Neural-network predictions for known or invented materials (not first-principles results).

Crystal & Symmetry & Case & Theory & Remark & (0/+) level relative to the valence band maximum [eV] \\
\hline
ordered Sn₀.₅Ge₀.₅Te & R3m & Geᵢ & ML-HSE06 & further charges may be stable & 0.12 \\
Ti3Zn6Se8S4 & P21212 & Ti vacancy & ML-HSE06 & further charges may be stable & 0.43 \\